A fitted model's guesses for materials that may not exist (not simulated directly):

When monoclinic Ti-Mo-Al compound Ti2Mo6Al [C2/m] is calculated with ML-r2SCAN, the bulk modulus B_0 is 203 GPa.
We ran ML-r2SCAN on tetragonal W3Si (tungsten silicide) [P4/nmm] and found that its bulk modulus B_0 is 293 GPa.
We ran ML-r2SCAN on rhombohedral KCd4As3 (potassium cadmium arsenide) [R-3m] and found that its bulk modulus B_0 is 40 GPa.
When Ca2NBr [P63/mmc] is calculated with ML-r2SCAN+rVV10, the bulk modulus B_0 is 63 GPa.
When monoclinic CuTa11Si24 (copper tantalum silicide) [C2] is calculated with ML-r2SCAN, the bulk modulus B_0 is 188 GPa.
We ran ML-r2SCAN on Eu2YbNbO6 [P21/c] and found that its bulk modulus B_0 is 150 GPa.
We ran ML-r2SCAN+rVV10 on In5SnBi2 [Pbam] and found that its bulk modulus B_0 is 46 GPa.
We ran ML-r2SCAN+rVV10 on tetragonal Ca2ZrO4 (calcium zirconium oxide) [P4122] and found that its bulk modulus B_0 is 125 GPa.
We ran ML-r2SCAN on PtBeSe2 [P-3m1] and found that its bulk modulus B_0 is 80 GPa.
We ran ML-r2SCAN+rVV10 on orthorhombic SrInI3 (strontium indium iodide) [Imm2] and found that its bulk modulus B_0 is 14 GPa.
When tetragonal Pb2HfS6 (lead hafnium sulfide) [P42/mnm] is calculated with ML-r2SCAN, the bulk modulus B_0 is 58 GPa.
When orthorhombic Zr-Zn-Al compound Zr2ZnAl [Cmmm] is calculated with ML-r2SCAN, the bulk modulus B_0 is 107 GPa.